These calculated values have been blurred a little, so none is exact

compound; system; functional; result
monoclinic HfO2; Sc_Hf-Cu_i complex; approximate HSE06; energy lowering upon pairing, Sc_Hf(-1) + Cu_i(+2) → Sc_Hf–Cu_i(+1) 1.23 eV
silicon; Au occupying one Si site directly beside an interstitial F atom; approximate HSE06; energy lowering upon pairing, Au_Si(0) + F_i(-1) → Au_Si–F_i(-1) 0.85 eV